Machine-learning estimates, not calculations

MoSi$_{2}$ (110)/Nb$_{3}$Sn (100) junction
functional: ML-predicted r2SCAN+rVV10
interface separation energy: 3.49 J m-2

Ho (10$\bar{1}$0)/IrSi (011) junction
functional: ML-predicted r2SCAN+rVV10
interface separation energy: 4.11 J m-2